{"compound": "V3Ir–AlGaSb2 (110) interface", "method": "ML-DFT (r2SCAN)", "interfacial energy γ [J m⁻²]": 1.11}
{"compound": "interface of InxAl1−xN (x = 0.125) with In0.125Al0.75Ga0.125N on a (0001) GaN substrate", "method": "ML-HSE06 with spin–orbit coupling", "remark": "this method failed a lab check", "ΔEv (In0.125Al0.875N relative to In0.125Al0.75Ga0.125N) [eV]": -0.09}
{"compound": "NaInXe2Br8", "space_group": "P212121", "method": "ML-r2SCAN+rVV10", "average electron effective mass [m_e]": 3.2}
{"compound": "(110) ordered MnTe0.75Se0.25 surface", "space_group": "Pmn21", "method": "ML-r2SCAN+rVV10", "valence band maximum below the vacuum level [eV]": 5.65}
{"compound": "V3NbAl2N2", "space_group": "P3m1", "method": "ML-DFT (r2SCAN)", "enthalpy of formation [eV per atom]": -0.90}
{"compound": "NiAl (111) (Pm-3m) on top of YScO3 (001) (Pnma)", "method": "ML-r2SCAN+rVV10", "remark": "this method failed a lab check", "ideal work of separation (W_sep) [J m⁻²]": 2.03}
{"compound": "P-1 CaGe2O5(010) on C2/m AlNbO4(001)", "method": "ML-r2SCAN+rVV10 with HSE06 band edges", "ΔEv (CaGe2O5 relative to AlNbO4) [eV]": -0.22}
{"compound": "Bi4Ti3O12", "space_group": "R-3", "method": "ML-hybrid DFT (HSE06)", "estimated bandgap energy [eV]": 3.60}